Estimated by a model fitted to DFT

Formula	Theory	Remark	Work of separation per unit area [J/m^2]
dititanium oxide (0001)/cobalt aluminide (110) stack	estimated r2SCAN+rVV10	-	4.77
iridium oxide (110)/sodium chloride (100) stack	estimated r2SCAN+rVV10	this method failed a lab check: work of separation	0.89
chromia(0001)/tellurium trioxide (0001) stack	estimated r2SCAN+rVV10	-	1.49
thallium(III) fluoride (010)/magnesium antimonate (100) stack	estimated r2SCAN+rVV10	-	1.72
P63/mmc Tc(10-10) on I4/mmm Th2N2Te(101)	estimated r2SCAN+rVV10	this method failed a lab check: work of separation	1.66
Pm-3n W(100) on P-3m1 CaMg2N2(10-11)	estimated r2SCAN+rVV10	this method failed a lab check: work of separation	2.54
SrZn2As2(0001)/rubidium selenide (111) stack	estimated r2SCAN+rVV10	-	0.38
ruthenium(0001)/nickel nitride (11-21) stack	estimated r2SCAN+rVV10	-	4.57
I4/mmm Rb2HgO2(101) on P-3m1 CaMg2Bi2(0001)	estimated r2SCAN+rVV10	-	0.78
Nb3Si(100)/Pd4Se(001) stack	estimated r2SCAN+rVV10	-	4.86
P63/mmc Ru(10-10) on P4/mmm CuAu(110)	estimated r2SCAN+rVV10	-	3.9
titanium monoboride (001)/tantalum digermanide (0001) stack	estimated r2SCAN+rVV10	-	3.59
TiW(110) [bcc (110)]/lanthanum oxyfluoride (101) stack	estimated r2SCAN+rVV10	this method failed a lab check: work of separation	1.41
palladium silicide (0001)/tin disulfide (0001) stack	estimated r2SCAN+rVV10	this method failed a lab check: work of separation	1.11
calcium chloride (110)/palladium sulfide (101) stack	estimated r2SCAN+rVV10	-	0.59
ditantalum boride (211)/NbGa3(112) stack	estimated r2SCAN+rVV10	-	3.76
cadmium oxide (100)/lanthanum nitride (100) stack	estimated r2SCAN+rVV10	-	1.32
CuAu3(100)/Ti2GaC(0001) stack	estimated r2SCAN+rVV10	-	4.29
dicobalt silicide (001)/VTc(111) stack	estimated r2SCAN+rVV10	-	5.21
TbZn(100)/PtCoO2(01-12) stack	estimated r2SCAN+rVV10	-	3.91
ZrW2(110)/Cu3VS4(110) stack	estimated r2SCAN+rVV10	this method failed a lab check: work of separation	3.4
tungsten ditelluride (001)/indium(110) stack	estimated r2SCAN+rVV10	-	0.46
vanadium aluminum carbide (0001)/ceria(111) stack	estimated r2SCAN+rVV10	this method failed a lab check: work of separation	3.36
CoPt(001)/niobium phosphide (103) stack	estimated r2SCAN+rVV10	-	4.05